Machine-learning estimates for possibly hypothetical materials:

| Formula | Space group | System | Theory | Remark | Transition level above valence band (0/-1) [eV] |
|---|---|---|---|---|---|
| ordered CuAlTe1.5S0.5 | #5 | P-for-S substitution | ML-HSE06 | further charges may be stable | 0.30 |
| AcMg7AgBi6 | #1 | Mg-on-Bi antisite defect | ML-HSE06 | further charges may be stable | 0.41 |
| BaZn(BO3)F | #174 | S-for-F substitution | ML-r2SCAN with HSE06 band edges | further charges may be stable | 2.08 |
| iridium disulfide | #62 | F-for-S substitution | ML-HSE06 | further charges may be stable | 1.01 |
| ordered Cd0.75Zn0.25Te | #215 | Li-for-Zn substitution | ML-DD-RSH-CAM | further charges may be stable | 0.06 |
| Cs2Te2S | #62 | S-on-Te antisite defect | ML-DD-RSH-CAM | further charges may be stable | 1.80 |
| boron subarsenide (B6As) | - | Se-for-As substitution | ML-r2SCAN with HSE06 band edges | further charges may be stable | 3.11 |
| dicalcium silicate | #14 | N-for-O substitution | ML-r2SCAN with HSE06 band edges | further charges may be stable | 2.59 |
| InAl2N3 | #36 | As-for-In substitution | ML-HSE06 | further charges may be stable | 3.55 |
| PbNpF6 | #225 | N-for-Np substitution | ML-r2SCAN with HSE06 band edges | further charges may be stable | 2.15 |
| MnSbSe | #198 | missing Mn atom | ML-r2SCAN with HSE06 band edges | further charges may be stable | 0.26 |
| HfSnO3 | #160 | N-for-O substitution | ML-HSE06 | further charges may be stable | 0.75 |
| Al2SnSe | #122 | Mg-for-Al substitution | ML-r2SCAN with HSE06 band edges | further charges may be stable | 0.60 |
| CaTm2O4 | #227 | Cu-for-Ca substitution | ML-DD-RSH-CAM | further charges may be stable; 4f levels left out | 4.46 |
| BaIn2O4 | P21/c | N on O's site | ML-r2SCAN with HSE06 band edges | further charges may be stable | 1.61 |
| Ca3MgO4 | #221 | Ca interstitial | ML-HSE06 | further charges may be stable | 5.16 |
| La12Sb3AsSe9S3 | #65 | As-on-S antisite defect | ML-HSE06 | further charges may be stable | 0.04 |
| In2WO4 | #227 | Li-for-In substitution | ML-DD-RSH-CAM | further charges may be stable | 1.15 |
| lanthanum calcium oxyborate | #8 | Ag-for-Ca substitution | ML-DD-RSH-CAM | further charges may be stable | 3.17 |
| BaAsSe3 | #14 | N-for-Se substitution | ML-r2SCAN+rVV10 with HSE06 band edges | further charges may be stable | 0.91 |
| Ba2TiS4 | #11 | Ga-for-Ti substitution | ML-HSE06 | further charges may be stable | 0.83 |
| MgBeSn2P4 | I-4 | C on P's site | ML-DD-RSH-CAM | further charges may be stable | 0.16 |
| BiInSe3 | R3m | Cu on In's site | ML-HSE06 | further charges may be stable | 0.05 |
| ordered Ba1.5Ca0.5Si | #72 | Ho-for-Ba substitution | ML-r2SCAN with HSE06 band edges | further charges may be stable; 4f levels left out | 0.55 |
| In2Ta3Br9 | #12 | missing Ta atom | ML-r2SCAN+rVV10 with HSE06 band edges | further charges may be stable | 0.46 |
| FeSi4As4 | #1 | O-for-As substitution | ML-r2SCAN with HSE06 band edges | further charges may be stable | 1.40 |
| Y3O4Br | #63 | As-for-O substitution | ML-r2SCAN with HSE06 band edges | further charges may be stable | 3.23 |
| N2S7 | P1 | P on S's site | ML-r2SCAN+rVV10 with HSE06 band edges | further charges may be stable | 1.41 |
| Au3VTe4 | #215 | Sb-for-Te substitution | ML-r2SCAN+rVV10 with HSE06 band edges | further charges may be stable | 0.06 |
| TiSnO4 | Cm | Al on Ti's site | ML-DD-RSH-CAM | further charges may be stable | 1.50 |
| LaGdCuTiO6 | #1 | La-on-Gd antisite defect | ML-DD-RSH-CAM | further charges may be stable | 3.79 |
| BeCu2Si2TeS7 | #99 | missing Cu atom | ML-HSE06 | further charges may be stable | 0.26 |